According to ML-r2SCAN with HSE06 band edges, RhO2 on CdTe(001) (remark: this method failed a lab check) has an electron injection barrier of 0.85 eV.